Neural-network predictions for possibly hypothetical materials:

With ML-r2SCAN+U+rVV10, we obtain for Cs3Co2H8 in R-3m an estimated E_g of 0.18 eV.
Calculations on the (10-11) surface of ZrBe2C2 in P-3m1 with ML-RPBE yield a H adsorption energy (RPBE) of -0.15 eV.
Calculations on the Hg0.1875Cd0.8125S0.875Se0.125/In0.4375Al0.3125Ga0.25As heterojunction, coherently strained to (001)-oriented InP with ML-HSE06 + spin-orbit coupling (remark: this method failed a lab check) yield a hole barrier from Hg0.1875Cd0.8125S0.875Se0.125 into In0.4375Al0.3125Ga0.25As of -0.96 eV.
Calculations on LaCuAg in R-3m with ML-r2SCAN yield an E_form of -0.16 eV/atom.
Calculations on (Mg,Th)O_x-inserted amorphous SiO2/HfO2 (inserted cations: 50% Mg, 50% Th) with ML-r2SCAN (remark: a learned potential made the glass; this method failed a lab check; the HfO2 is largely crystalline) yield a ΔV_T of -0.342 V.
With ML-r2SCAN, we obtain for SiPCl in P3m1 an E_form of -0.67 eV/atom.
Calculations on TaCoTe2 in bilayer form with ML-r2SCAN+rVV10 (remark: this method failed a lab check) yield an ideal work of separation of 0.372 J m⁻².
With ML-r2SCAN+rVV10, we obtain for Pnma TcP3(100) on Fm-3m KBr(100) (remark: this method failed a lab check) a work of separation W_sep of 0.33 J m⁻².
With ML-r2SCAN+rVV10, we obtain for a film of BaSe(100) on CuGaO2(01-12) (remark: this method failed a lab check) a work of separation W_sep of 0.62 J m⁻².
With ML-r2SCAN+rVV10 with HSE06 band edges, we obtain for WSi2N4 monolayer in contact with PdTe2 (remark: this method failed a lab check) an electron injection barrier of 1.73 eV.
Calculations on amorphous La-Si-Sc-O (cation ratio La:Si:Sc = 47:46:7) with an ML model of a learned potential yield a volumetric mass density of 4.56 g/cm³.
With ML-r2SCAN, we obtain for ordered Cd0.5Zn0.5Se0.5S0.5 in No. 160 an effective mass of electrons of 0.143 mₑ.